ML estimates for real and hypothetical materials (not calculations)

AgIn3As2Te2 (P-4m2) / ML-r²SCAN+rVV10 and r²SCAN / maximum thickness-shear electromechanical coupling coefficient k² 0 %
hexagonal B6 Br1 Cs3 H12 Te4 (P6₃mc) / ML-r2SCAN / maximum thickness-shear electromechanical coupling coefficient k² 1 %
rhombohedral Ag2 Al1 B1 Se4 (R3m) / ML-r2SCAN / maximum thickness-shear electromechanical coupling coefficient k² 6 %
orthorhombic ordered In₀.₂Al₀.₈Sb (Imm2) / ML-r²SCAN+rVV10 and r²SCAN / maximum thickness-shear electromechanical coupling coefficient k² 0 %
Ho3ZnRhO7 (Fmm2) / ML-r²SCAN and HSE06 / maximum thickness-shear electromechanical coupling coefficient k² 8 %
tetragonal Ag1 Lu3 P2 Se2 (P4̄m2) / ML-r²SCAN+rVV10 and r²SCAN / maximum thickness-shear electromechanical coupling coefficient k² 1 %
tetragonal ordered BeS₀.₅Se₀.₅ (I4̄2d) / ML-r2SCAN / maximum thickness-shear electromechanical coupling coefficient k² 1 %
Ac3AsO3 (R3m) / ML-r²SCAN+rVV10 and r²SCAN / maximum thickness-shear electromechanical coupling coefficient k² 5 %